Estimated by a model fitted to DFT

## film of cubic AcH₂(111) on cubic Sr₃SnO(100)
surrogate r2SCAN+rVV10 results
work of separation: 1.22 J/m²

## film of cubic BaMoO₃(110) on cubic CuBr(110)
surrogate r2SCAN+rVV10 results
remark: this method failed a lab check: work of separation
work of separation: 0.93 J/m²

## film of tetragonal V₃B₂(110) on hexagonal Ta₃AlC₂(0001)
surrogate r2SCAN+rVV10 results
work of separation: 6 J/m²

## film of tetragonal TaP(001) on marcasite-type NiSb₂(110)
surrogate r2SCAN+rVV10 results
work of separation: 3.58 J/m²

## film of trigonal Ag₂F(011̄1) on hexagonal NbB₂(0001)
surrogate r2SCAN+rVV10 results
work of separation: 3.23 J/m²

## film of cubic LaNi₂(100) on Pu2C3-type Y₂C₃(100)
surrogate r2SCAN+rVV10 results
work of separation: 2.33 J/m²

## film of rhombohedral Bi(011̄2) on rhombohedral B₆As(101̄1)
surrogate r2SCAN+rVV10 results
remark: this method failed a lab check: work of separation
work of separation: 1.82 J/m²

## film of orthorhombic Rb₂P₃(001) on tetragonal CaO₂(001)
surrogate r2SCAN+rVV10 results
work of separation: 0.39 J/m²

## film of Heusler Co₂FeSi(110) on NaTl-type LiGa(110)
surrogate r2SCAN+rVV10 results
work of separation: 2.65 J/m²

## film of L12 CuAu₃(100) on PbFCl-type LaSF(001)
surrogate r2SCAN+rVV10 results
remark: this method failed a lab check: work of separation
work of separation: 1.39 J/m²

## film of hexagonal WC(101̄1) on orthorhombic Fe₃Al₂Si₄(010)
surrogate r2SCAN+rVV10 results
work of separation: 3.98 J/m²

## film of hexagonal Mg(101̄1) on tetragonal TiAlN₂(001) [rock salt (100)]
surrogate r2SCAN+rVV10 results
work of separation: 1.55 J/m²

## film of trigonal La₂O₂Se(0001) on orthorhombic MoO₃(100)
surrogate r2SCAN+rVV10 results
work of separation: 0.65 J/m²

## film of fcc Cu(110) on ZrSi2-type HfGe₂(021)
surrogate r2SCAN+rVV10 results
work of separation: 2.63 J/m²

## Pnnm Ti2Se(100) on R-3m LiPb(11-20)
surrogate r2SCAN+rVV10 results
work of separation: 1.69 J/m²

## film of cubic MgAg(110) on tetragonal CuGaSe₂(101)
surrogate r2SCAN+rVV10 results
remark: this method failed a lab check: work of separation
work of separation: 1.09 J/m²

## film of trigonal Sc₂C(011̄1) on rhombohedral KErTe₂(101̄4)
surrogate r2SCAN+rVV10 results
remark: this method failed a lab check: work of separation
work of separation: 1.05 J/m²

## Pm-3m TiRe(100) on P-4m2 Si3Ge(112) [diamond structure (110)]
surrogate r2SCAN+rVV10 results
remark: this method failed a lab check: work of separation
work of separation: 5.48 J/m²

## film of rhombohedral La₄Ti₃O₁₂(0001) on trigonal SrMg₂Sb₂(0001)
surrogate r2SCAN+rVV10 results
work of separation: 0.94 J/m²

## film of 1T-PdTe₂(0001) on orthorhombic PtO₂(010)
surrogate r2SCAN+rVV10 results
remark: this method failed a lab check: work of separation
work of separation: 1.32 J/m²

## film of trigonal MgI₂(0001) on cubic CaSe(100)
surrogate r2SCAN+rVV10 results
work of separation: 0.19 J/m²

## Pa-3 RuS2(100) on P4/nmm CaHBr(001)
surrogate r2SCAN+rVV10 results
work of separation: 0.56 J/m²

## film of hexagonal Hf(101̄1) on ilmenite-type CaSnO₃(0001)
surrogate r2SCAN+rVV10 results
remark: this method failed a lab check: work of separation
work of separation: 1.89 J/m²

## film of C49 ZrSi₂(001) on fcc Pd(111)
surrogate r2SCAN+rVV10 results
work of separation: 4.25 J/m²